Estimates from a network trained on simulations (not first-principles results).

crystal, symmetry, functional, electronic contribution to the dielectric constant
CsLi₁₀In₂C₄N₇, "P6₂22, #180", ML-HSE06, 4.20